AlCrO4F (P63/mmc) / ML-r2SCAN+rVV10 / ΔEf: -2.49 eV per atom
Ti2Nb3Zn3Ga5Sn2 (Pm, monoclinic) / ML-DFT (r2SCAN) / ΔEf: -0.31 eV per atom